Learned estimates of DFT results for possibly hypothetical materials.

Calculations on a NiZn/Si (100) stack, with As segregation with ML-r²SCAN with HSE06 band edges (remark: this method failed a lab check) yield an electron Schottky barrier of 0.36 eV. With ML-r²SCAN with HSE06 band edges, we obtain for a RhSn/AlGaN2 (000-1) stack (remark: this method failed a lab check) an electron Schottky barrier of 2.63 eV.